Approximate values: calculated results with some random noise added.

Question: For PtS2 on MoS2, what is the electron barrier from the lower sheet into the upper in approximate r2SCAN+rVV10 with HSE06 band edges? Answer: 0.0 eV.
What does approximate r2SCAN+rVV10 with HSE06 band edges give for the electron barrier from the lower sheet into the upper of the gallium(II) sulfide/antimony telluride vdW heterojunction? about 1.0 eV.
For reference, the approximate r2SCAN+rVV10 with HSE06 band edges electron barrier from the lower sheet into the upper for the bismuth tellurobromide/bismuth telluroiodide vdW heterojunction is -0.1 eV.
[approximate r2SCAN+rVV10 with HSE06 band edges] The electron barrier from the lower sheet into the upper for the Mo0.25W0.75Te2/platinum diselenide vdW heterojunction is about 0.4 eV.
For reference, the approximate r2SCAN+rVV10 with HSE06 band edges electron barrier from the lower sheet into the upper for the WSTe/hafnium nitride bromide vdW heterojunction is 1.04 eV.
In approximate r2SCAN+rVV10 with HSE06 band edges, the electron barrier from the lower sheet into the upper associated with the tungsten diselenide/lead iodide vdW heterojunction is 0.97 eV.
Within approximate r2SCAN+rVV10 with HSE06 band edges, the electron barrier from the lower sheet into the upper for PbI2 on HfNCl comes to 0.12 eV.
Based on approximate r2SCAN+rVV10 with HSE06 band edges, the electron barrier from the lower sheet into the upper for the tungsten ditelluride/WSSe vdW heterojunction is estimated at about -0.48 eV.
The electron barrier from the lower sheet into the upper for the boron nitride/HfSeS vdW heterojunction, according to approximate r2SCAN+rVV10 with HSE06 band edges, is about 3.4 eV.
Within approximate r2SCAN+rVV10 with HSE06 band edges, the electron barrier from the lower sheet into the upper for the bismuth oxybromide/germanium monosulfide vdW heterojunction comes to -1.64 eV.
For Ca(OH)2 on Bi2Te2S, approximate r2SCAN+rVV10 with HSE06 band edges gives the electron barrier from the lower sheet into the upper as about 3.9 eV.
The approximate r2SCAN+rVV10 with HSE06 band edges functional places the electron barrier from the lower sheet into the upper for ZrSe2 on WSeS at -1.6 eV.
The value we adopt for the approximate r2SCAN+rVV10 with HSE06 band edges electron barrier from the lower sheet into the upper of the PtTeSe/WTeS vdW heterojunction is about -0.27 eV.
The electron barrier from the lower sheet into the upper for the WTeSe/MoTeSe vdW heterojunction, according to approximate r2SCAN+rVV10 with HSE06 band edges, is 0.27 eV.
Entry for the zirconium diselenide/tungsten disulfide vdW heterojunction: approximate r2SCAN+rVV10 with HSE06 band edges electron barrier from the lower sheet into the upper = about -1.05 eV.
Entry for PtSSe on MoSe2: approximate r2SCAN+rVV10 with HSE06 band edges electron barrier from the lower sheet into the upper = 0.1 eV.
